{"formula": "C₁₈H₁₄O₃", "sg": "P-1, #2", "xc": "ML-r2SCAN", "directionally averaged lattice thermal conductivity κ_l at room temperature for a monoisotopic composition (Peierls–Boltzmann equation, r2SCAN) [W/mK]": 1.55}
{"formula": "KCoSb4", "sg": "Pnma", "case": "temperature: 300", "xc": "ML-r²SCAN+rVV10", "directionally averaged lattice thermal conductivity κ_l at room temperature for a monoisotopic composition (Peierls–Boltzmann equation, r2SCAN) [W/mK]": 1.82}
{"formula": "BaPtIrO₆", "sg": "P-31c, #163", "case": "at 300 K", "xc": "ML-r2SCAN", "κ_L (isotopically pure) [W/mK]": 6.1}
{"formula": "Ac₂ZrO₅", "sg": "C2/c, #15", "xc": "ML-r2SCAN", "directionally averaged lattice thermal conductivity κ_l at room temperature for a monoisotopic composition (Peierls–Boltzmann equation, r2SCAN) [W/mK]": 2.10}
{"formula": "Be₉BO₉N", "sg": "Pmm2, #25", "case": "temperature: 300", "xc": "ML-r2SCAN", "directionally averaged lattice thermal conductivity κ_l at room temperature for a monoisotopic composition (Peierls–Boltzmann equation, r2SCAN) [W/mK]": 130}
{"formula": "LiVMoO₆", "sg": "R3, #146", "xc": "ML-r2SCAN", "directionally averaged lattice thermal conductivity κ_l at room temperature for a monoisotopic composition (Peierls–Boltzmann equation, r2SCAN) [W/mK]": 2.82}
{"formula": "BiGaO₂(CO₃)", "sg": "P2₁2₁2₁, #19", "case": "temperature: 300", "xc": "ML-r2SCAN", "directionally averaged lattice thermal conductivity κ_l at room temperature for a monoisotopic composition (Peierls–Boltzmann equation, r2SCAN) [W/mK]": 1.58}
{"formula": "CH₅O₃P", "sg": "C2/m, #12", "case": "at 300 K", "xc": "ML-r2SCAN", "κ_L (isotopically pure) [W/mK]": 2.43}
{"formula": "CuAl₂AsSe₂", "sg": "I-4m2, #119", "xc": "ML-r²SCAN+rVV10", "directionally averaged lattice thermal conductivity κ_l at room temperature for a monoisotopic composition (Peierls–Boltzmann equation, r2SCAN) [W/mK]": 9.0}
{"formula": "BaMgOSe", "sg": "Cmcm, #63", "case": "at 300 K", "xc": "ML-r2SCAN", "κ_L (isotopically pure) [W/mK]": 3.20}
{"formula": "Ca₂BN₂H", "sg": "P2₁/m, #11", "xc": "ML-r2SCAN", "directionally averaged lattice thermal conductivity κ_l at room temperature for a monoisotopic composition (Peierls–Boltzmann equation, r2SCAN) [W/mK]": 4.9}
{"formula": "Ga₆GeTe₃S₂", "sg": "P-1, #2", "xc": "ML-r²SCAN+rVV10", "directionally averaged lattice thermal conductivity κ_l at room temperature for a monoisotopic composition (Peierls–Boltzmann equation, r2SCAN) [W/mK]": 5.3}